Output of a DFT surrogate for possibly hypothetical materials (not first-principles results)

an ML model of a dielectric-dependent hybrid + SOC predicts that the AgNbO3/KTa0.5Nb0.5O3 heterojunction, pseudomorphic on CaZr0.25Hf0.75O3(001) (remark: this method failed a lab check) has a conduction band lineup (KTa0.5Nb0.5O3 measured from AgNbO3) of 0.3 eV.
an ML model of a dielectric-dependent hybrid + SOC gives Ba0.5Pb0.5Hf0.25Sn0.75O3/La0.5Y0.5Al0.25Sc0.75O3 on SrTiO3(001) (remark: this method failed a lab check) a conduction band lineup (La0.5Y0.5Al0.25Sc0.75O3 measured from Ba0.5Pb0.5Hf0.25Sn0.75O3) of 2.2 eV.
an ML model of a dielectric-dependent hybrid + SOC predicts that NaTa0.5Sb0.5O3/NaSbO3 on LSAT(001) (remark: this method failed a lab check) has a conduction band lineup (NaSbO3 measured from NaTa0.5Sb0.5O3) of -2.1 eV.
an ML model of a dielectric-dependent hybrid + SOC predicts that the PbSnO3/YIn0.75Lu0.25O3 heterojunction, pseudomorphic on AgNbO3(001) (remark: this method failed a lab check) has a conduction band lineup (YIn0.75Lu0.25O3 measured from PbSnO3) of 1.8 eV.
an ML model of a dielectric-dependent hybrid + SOC gives the β-La0.5In0.25Ga1.25O3/β-(Al0.75In0.25)2O3 heterojunction, pseudomorphic on β-AlGaO3(−201) (remark: this method failed a lab check) a conduction band lineup (β-Al1.5In0.5O3 measured from β-La0.5In0.25Ga1.25O3) of 0.6 eV.
an ML model of a dielectric-dependent hybrid + SOC predicts that the La0.5Bi0.5InO3/Ba0.5Pb0.5HfO3 heterojunction, pseudomorphic on Ba0.5Sr0.5Sn0.25Ge0.75O3(001) (remark: this method failed a lab check) has a conduction band lineup (Ba0.5Pb0.5HfO3 measured from La0.5Bi0.5InO3) of -0.4 eV.
an ML model of a dielectric-dependent hybrid + SOC predicts that the BaHf0.75Ge0.25O3/KNbO3 heterojunction, pseudomorphic on BaHf0.75Sn0.25O3(001) (remark: this method failed a lab check) has a conduction band lineup (KNbO3 measured from BaHf0.75Ge0.25O3) of -2.7 eV.
an ML model of a dielectric-dependent hybrid + SOC predicts that Sr0.5Pb0.5TiO3/NaNb0.75Sb0.25O3 on SrTiO3(001) (remark: this method failed a lab check) has a conduction band lineup (NaNb0.75Sb0.25O3 measured from Sr0.5Pb0.5TiO3) of -0.2 eV.
an ML model of a dielectric-dependent hybrid + SOC gives the Y0.5Bi0.5ScO3/AgTaO3 heterojunction, pseudomorphic on GdScO3(001) (remark: this method failed a lab check) a conduction band lineup (AgTaO3 measured from Y0.5Bi0.5ScO3) of -1.3 eV.
an ML model of a dielectric-dependent hybrid + SOC gives NaTa0.25Nb0.75O3/LaScO3 on KTaO3(001) (remark: this method failed a lab check) a conduction band lineup (LaScO3 measured from NaTa0.25Nb0.75O3) of 2.9 eV.
an ML model of a dielectric-dependent hybrid + SOC gives the NaTaO3/NaTa0.5Sb0.5O3 heterojunction, pseudomorphic on Ca0.5Pb0.5HfO3(001) (remark: this method failed a lab check) a conduction band lineup (NaTa0.5Sb0.5O3 measured from NaTaO3) of 0.3 eV.
an ML model of a dielectric-dependent hybrid + SOC predicts that β-Al0.5Ga1.5O3/β-Al1.25In0.5Ga0.25O3 on β-Al0.25Ga1.75O3(010) (remark: this method failed a lab check) has a conduction band lineup (β-Al1.25In0.5Ga0.25O3 measured from β-Al0.5Ga1.5O3) of -0.1 eV.
an ML model of a dielectric-dependent hybrid + SOC gives the KTa0.75Nb0.25O3/La0.5Bi0.5ScO3 heterojunction, pseudomorphic on BaSn0.5Ti0.5O3(001) (remark: this method failed a lab check) a conduction band lineup (La0.5Bi0.5ScO3 measured from KTa0.75Nb0.25O3) of 1.2 eV.
an ML model of a dielectric-dependent hybrid + SOC predicts that the β-AlGaO3/β-Al0.75In0.5Ga0.75O3 heterojunction, pseudomorphic on β-AlGaO3(−201) (remark: this method failed a lab check) has a conduction band lineup (β-Al0.75In0.5Ga0.75O3 measured from β-AlGaO3) of -0.8 eV.
an ML model of a dielectric-dependent hybrid + SOC predicts that the LaScO3/Ba0.5Pb0.5HfO3 heterojunction, pseudomorphic on SrZr0.25Hf0.75O3(001) (remark: this method failed a lab check) has a conduction band lineup (Ba0.5Pb0.5HfO3 measured from LaScO3) of -1.4 eV.
an ML model of a dielectric-dependent hybrid + SOC predicts that the Ba0.5Sr0.5Zr0.25Ge0.75O3/NaTaO3 heterojunction, pseudomorphic on LaAl0.5Ga0.5O3(001) (remark: this method failed a lab check) has a conduction band lineup (NaTaO3 measured from Ba0.5Sr0.5Zr0.25Ge0.75O3) of -0.4 eV.
an ML model of a dielectric-dependent hybrid + SOC predicts that the BaHf0.75Ti0.25O3/Sr0.5Pb0.5SnO3 heterojunction, pseudomorphic on BaSnO3(001) (remark: this method failed a lab check) has a conduction band lineup (Sr0.5Pb0.5SnO3 measured from BaHf0.75Ti0.25O3) of -0.8 eV.
an ML model of a dielectric-dependent hybrid + SOC gives the BiAl0.75Sc0.25O3/KTaO3 heterojunction, pseudomorphic on AgNbO3(001) (remark: this method failed a lab check) a conduction band lineup (KTaO3 measured from BiAl0.75Sc0.25O3) of 0.0 eV.
an ML model of a dielectric-dependent hybrid + SOC gives the β-(In0.25Ga0.75)2O3/β-Al1.5In0.25Ga0.25O3 heterojunction, pseudomorphic on β-Al1.25In0.5Ga0.25O3(001) (remark: this method failed a lab check) a conduction band lineup (β-Al1.5In0.25Ga0.25O3 measured from β-In0.5Ga1.5O3) of 1.2 eV.
an ML model of a dielectric-dependent hybrid + SOC predicts that the β-Ga2O3/β-Al0.25In0.5Ga1.25O3 heterojunction, pseudomorphic on β-Al0.5Ga1.5O3(001) (remark: this method failed a lab check) has a conduction band lineup (β-Al0.25In0.5Ga1.25O3 measured from β-Ga2O3) of -0.2 eV.
an ML model of a dielectric-dependent hybrid + SOC gives the K0.5Ag0.5Ta0.5Nb0.5O3/BaSnO3 heterojunction, pseudomorphic on BaSn0.5Ge0.5O3(001) (remark: this method failed a lab check) a conduction band lineup (BaSnO3 measured from K0.5Ag0.5Ta0.5Nb0.5O3) of -0.3 eV.
an ML model of a dielectric-dependent hybrid + SOC gives the KTa0.5Sb0.5O3/Sr0.5Pb0.5SnO3 heterojunction, pseudomorphic on K0.5Na0.5NbO3(001) (remark: this method failed a lab check) a conduction band lineup (Sr0.5Pb0.5SnO3 measured from KTa0.5Sb0.5O3) of -0.8 eV.
an ML model of a dielectric-dependent hybrid + SOC gives the Y0.5Bi0.5LuO3/Ba0.5Sr0.5TiO3 heterojunction, pseudomorphic on CaZrO3(001) (remark: this method failed a lab check) a conduction band lineup (Ba0.5Sr0.5TiO3 measured from Y0.5Bi0.5LuO3) of -1.7 eV.
an ML model of a dielectric-dependent hybrid + SOC predicts that the Ba0.5Ca0.5TiO3/PbHfO3 heterojunction, pseudomorphic on Ba0.5Ca0.5HfO3(001) (remark: this method failed a lab check) has a conduction band lineup (PbHfO3 measured from Ba0.5Ca0.5TiO3) of 0.7 eV.
an ML model of a dielectric-dependent hybrid + SOC predicts that the KNbO3/Ba0.5Ca0.5HfO3 heterojunction, pseudomorphic on Ca0.5Pb0.5SnO3(001) (remark: this method failed a lab check) has a conduction band lineup (Ba0.5Ca0.5HfO3 measured from KNbO3) of 2.7 eV.
an ML model of a dielectric-dependent hybrid + SOC gives the BaSnO3/Ba0.5Sr0.5ZrO3 heterojunction, pseudomorphic on SrZr0.5Hf0.5O3(001) (remark: this method failed a lab check) a conduction band lineup (Ba0.5Sr0.5ZrO3 measured from BaSnO3) of 2.5 eV.
an ML model of a dielectric-dependent hybrid + SOC gives the AgTa0.25Sb0.75O3/BaTiO3 heterojunction, pseudomorphic on BiSc0.75In0.25O3(001) (remark: this method failed a lab check) a conduction band lineup (BaTiO3 measured from AgTa0.25Sb0.75O3) of 0.9 eV.
an ML model of a dielectric-dependent hybrid + SOC predicts that the K0.5Na0.5TaO3/KNb0.5Sb0.5O3 heterojunction, pseudomorphic on GdScO3(001) (remark: this method failed a lab check) has a conduction band lineup (KNb0.5Sb0.5O3 measured from K0.5Na0.5TaO3) of 0.4 eV.
an ML model of a dielectric-dependent hybrid + SOC gives the β-Al0.25In0.25Ga1.5O3/β-AlGaO3 heterojunction, pseudomorphic on β-Al0.5Ga1.5O3(010) (remark: this method failed a lab check) a conduction band lineup (β-AlGaO3 measured from β-Al0.25In0.25Ga1.5O3) of 1.2 eV.
an ML model of a dielectric-dependent hybrid + SOC gives β-Al0.75Ga1.25O3/β-AlGaO3 on β-Ga2O3(010) (remark: this method failed a lab check) a conduction band lineup (β-AlGaO3 measured from β-Al0.75Ga1.25O3) of 0.3 eV.
an ML model of a dielectric-dependent hybrid + SOC gives the PbZr0.25Ti0.75O3/KTa0.5Sb0.5O3 heterojunction, pseudomorphic on Sr0.5Pb0.5Ti0.75Ge0.25O3(001) (remark: this method failed a lab check) a conduction band lineup (KTa0.5Sb0.5O3 measured from PbZr0.25Ti0.75O3) of 1.4 eV.
an ML model of a dielectric-dependent hybrid + SOC gives the Sr0.5Pb0.5HfO3/NaTa0.25Nb0.75O3 heterojunction, pseudomorphic on LaScO3(001) (remark: this method failed a lab check) a conduction band lineup (NaTa0.25Nb0.75O3 measured from Sr0.5Pb0.5HfO3) of -1.6 eV.